Using tetragonal MgS4O9 (P4/n, no. 85)? Its ML-estimated lattice constant is 6.035 angstroms.